Surrogate-model predictions for materials that may not exist (not first-principles results)

Task: estimate the ML-DFT (r2SCAN) result for Ba2CuMg5 (Cmcm, no. 63).
Answer: solar energy absorption of an opaque layer 30.2 %

Q: What does ML-DFT (r2SCAN) give for Al2WMn (Fm-3m, no. 225)?
A: The solar energy absorption of an opaque layer is 42.4 %.

Task: estimate the ML-DFT (r2SCAN) result for Yb2GdZn4Cr2 (Cmcm).
Answer: solar energy absorption of an opaque layer 40.0 %

Task: estimate the ML-DFT (r2SCAN) result for SrHf4Se8 (R-3m, no. 166).
Answer: solar energy absorption of an opaque layer 64.1 %

Q: What does ML-DFT (r2SCAN) give for LaAu6Sn4 (P-6m2, no. 187)?
A: The solar energy absorption of an opaque layer is 31.8 %.

Task: estimate the ML-DFT (r2SCAN) result for HfY2Zn (P4/mmm, no. 123).
Answer: solar energy absorption of an opaque layer 43.2 %

Q: What does ML-DFT (r2SCAN) give for WMoRu6 (P-6m2)?
A: The solar energy absorption of an opaque layer is 32.4 %.

Task: estimate the ML-DFT (r2SCAN) result for BaCaY4Ga3Si6Ru8 (R3m, no. 160).
Answer: solar energy absorption of an opaque layer 50.1 %